HfTaB4 (P6/mmm), (10-12) surface by ML-r²SCAN → surface energy γ 2.36 J m⁻²
interface between Zn(0001) and B-terminated aluminium diboride-structured MgB<sub>2</sub>(10−14) by ML-r2SCAN+rVV10 (remark: this method failed a lab check) → interfacial work of separation 1.46 J m⁻²
Cs<sub>4</sub>RbNaAs<sub>2</sub> (P-6m2) by ML-HSE06 → predicted bandgap 0.49 eV
NbAu<sub>2</sub>–Si(110) interface, with F segregated at the interface by ML-r2SCAN with HSE06 band edges (remark: this method failed a lab check) → electron Schottky barrier 0.51 eV
Gd<sub>2</sub>V<sub>3</sub>Sc (R-3m) by ML-r²SCAN → formation enthalpy 0.11 eV/atom
RbSrAsS<sub>4</sub> (P2<sub>1</sub>/m), aluminum dopant on an arsenic site (Al<sub>As</sub>) by ML-r2SCAN+rVV10 with HSE06 band edges (remark: further charges may be stable) → (-1/0) level relative to the valence band maximum 1.32 eV
ZnO (P63mc), (11-20) surface by ML-r²SCAN → ionization energy 6.07 eV
AgCuTiS<sub>3</sub> (P2<sub>1</sub>/m), temperature: 300 by ML-r2SCAN+rVV10 → directionally averaged lattice thermal conductivity κ<sub>l</sub> at 300 K for a monoisotopic composition (Peierls–Boltzmann equation, r2SCAN) 1.23 W/m-K
a-HfO<sub>2</sub> with an Al<sub>3</sub>Ta overlayer by ML-r²SCAN (remark: a learned potential made the glass; this method failed a lab check) → effective work function (EWF) 3.51 eV
a-SiO<sub>2</sub> with an AuTi overlayer by ML-r²SCAN (remark: a learned potential made the glass; this method failed a lab check) → effective work function (EWF) 4.13 eV
rutile IrO<sub>2</sub>(110) grown on cubic ZnAl<sub>2</sub>O<sub>4</sub>(100), fit 3 by ML-r2SCAN+rVV10 (remark: this method failed a lab check) → interfacial work of separation 2.94 J m⁻²
tetragonal SrS<sub>2</sub>(001) grown on tetragonal YB<sub>4</sub>(001) by ML-r2SCAN+rVV10 (remark: this method failed a lab check) → interfacial work of separation 3.08 J m⁻²
LaTiRuO<sub>6</sub> (P312) by ML-r2SCAN+U+rVV10 → m<sub>h</sub>* 5.8 m_e
Fd-3m Bi2Ir2O7(111) on Fm-3m MgO(100) by ML-r2SCAN+rVV10 with HSE06 band edges (remark: this method failed a lab check) → electron Schottky barrier 3.86 eV
a-HfO<sub>2</sub> with a crystalline Au<sub>3</sub>Cu overlayer, with 7 O/nm² at the interface by ML-r²SCAN (remark: a learned potential made the glass; this method failed a lab check) → effective work function (EWF) 6.35 eV
amorphous N35La45H20 at 2.062 g/cm³ by ML-r2SCAN+rVV10 (remark: a learned potential made the glass) → energy of formation from the elements -1.32 eV/atom